Compound, Symmetry, Method, Result
Sr2Zn4GaAl3, P-4m2, ML-r2SCAN, Pugh's ductility index (B/G) 1.7
ordered Ti2.5Zr2.5As3, Amm2, ML-r2SCAN, ħω of the lowest plasmon 19 eV